# Surrogate-model predictions

When PbS(100) on an InGaP2(100) [zincblende (110)] substrate, lattice match 2 is calculated with ML-r²SCAN+rVV10 (remark: this method failed a lab check), the interface separation energy is 0.55 J/m^2.

We ran ML-r²SCAN+rVV10 on PtIn2(110) on a RbDyO2(10-14) substrate (remark: this method failed a lab check) and found that its interface separation energy is 0.70 J/m^2.

When Pm-3m NdCd(100) on P4/nmm BaHfN2(001) is calculated with ML-r²SCAN+rVV10 (remark: this method failed a lab check), the interface separation energy is 1.19 J/m^2.

When SnF3(110) on a PtSn(10-10) substrate is calculated with ML-r²SCAN+rVV10 (remark: this method failed a lab check), the interface separation energy is 0.56 J/m^2.

When I41md NbP(001) on Fm-3m TiN(100) is calculated with ML-r²SCAN+rVV10 (remark: this method failed a lab check), the interface separation energy is 2.76 J/m^2.

We ran ML-r²SCAN+rVV10 on bcc W(100) on a Pd(100) substrate, lattice match 4 (remark: this method failed a lab check) and found that its interface separation energy is 5.43 J/m^2.

We ran ML-r²SCAN+rVV10 on Rh(111) on a TiSi2(001) (Fddd) substrate (remark: this method failed a lab check) and found that its interface separation energy is 5.56 J/m^2.

We ran ML-r²SCAN+rVV10 on BeAl2O4(101) on a GaAs(110) substrate, lattice match 2 (remark: this method failed a lab check) and found that its interface separation energy is 0.89 J/m^2.